ML estimates for materials that may not exist:

Cs2WBr2F4 (space group I4/mmm)
functional: ML-r2SCAN+U
hole effective mass mh*: 11.5 m_0